- amorphous Se30Te70: ML-DFT-HSE06 (remark: a learned potential made the glass) estimated band gap excluding tail states 1.2 eV